| Crystal | Symmetry | Method | Result |
|---|---|---|---|
| C6H16ZnF2O11 | C2/c | ML-r²SCAN+rVV10 | spacing of the two lowest CBs 0.02 eV |
| RuRh3Ca2Ge4 | P-4m2 | ML-r²SCAN | interband ε_2 at 3 eV 10.1 |